Approximate values from a learned model for known or invented materials (not simulated directly).

With ML-DFT-r2SCAN, we obtain for EuFe2Sn8 (Pbam, no. 55) a B_0 of 55 GPa.
Calculations on cubic La(100) with a Sn(110) overlayer with ML-r2SCAN+rVV10 (remark: this method failed a lab check) yield an interfacial work of separation of 2.27 J/m2.
Calculations on ZnFe2F4 (I4/mmm) with ML-DFT-r2SCAN yield a CBM effective mass of 0.51 mₑ.
With ML-DFT-HSE06, we obtain for a neutral vacancy on the O sublattice in K4BeGa3Ti3O12(AsO4) (P21, no. 4) (O-rich) a formation energy of 2.18 eV.
Calculations on a neutral Ti vacancy in Ba2TiTaS6 (R-3m) (Ti-rich) with ML-DFT-r2SCAN yield a formation energy of 4.19 eV.
With ML-r2SCAN+rVV10 with HSE06 band edges, we obtain for a β-Co(100) contact to Y2SiO5(10-1) (remark: this method failed a lab check) an n-SBH of 2.31 eV.
Calculations on Tm(0001) with a Ba5Ta4O15(0001) overlayer with ML-r2SCAN+rVV10 (remark: this method failed a lab check) yield an interfacial work of separation of 1.94 J/m2.
Calculations on Y8InNi2Sn3Ir6 (P4/mbm, no. 127) with ML-DFT-r2SCAN (remark: without LO-TO splitting) yield a highest phonon wavenumber at q = 0 (without LO–TO splitting) of 219 cm^-1.
With ML-r2SCAN+rVV10, we obtain for KZrAsSe (R3m, no. 160) an average linear thermal expansion coefficient at 300 K of 14.3 ppm/°C.
Calculations on the (1 0 0) surface of Tl2PdCl4 (P4/mmm, no. 123) with ML-r2SCAN+rVV10 yield an IP of 5.34 eV.
With ML-r2SCAN+rVV10 with HSE06 band edges, we obtain for a Cu(110) contact to ML WS2 (remark: this method failed a lab check) an n-SBH of 0.56 eV.
With ML-r2SCAN+rVV10, we obtain for NiSb(10-10) with a PrN(100) overlayer (remark: this method failed a lab check) an interfacial work of separation of 0.88 J/m2.
Calculations on Y2HfTa2Ge4 (P21/c, no. 14) with ML-DFT-r2SCAN yield a ħω_p of 2.48 eV.
With ML-DFT-HSE06, we obtain for the (0 1 0) surface of In2AlP3 (Cc, no. 9) (from the bulk band edges) an IP of 5.77 eV.
With ML-RPBE, we obtain for the (131) surface of TiNb5C6 (C2/m) an adsorption energy of CO calculated with the RPBE functional of -0.60 eV.
With ML-r2SCAN+rVV10, we obtain for the (21-31) surface of MoO3 (R-3c, no. 167) an IP of 7.96 eV.